1. a-Si-Sr-O-N (cation ratio Si:Sr = 64:36, N/(N+O) = 0.1): ML-r²SCAN (remark: a learned potential made the glass) ΔE_form -2.87 eV per atom
2. Ag3Sc2Si2 in Pbam, #55, neutral vacancy on the Si sublattice, Si-rich growth conditions: ML-r²SCAN formation energy 1.91 eV